Hf2Ta12Ge2C5 (P3m1), neutral C vacancy, C-rich | ML-r2SCAN | formation energy: 2.75 eV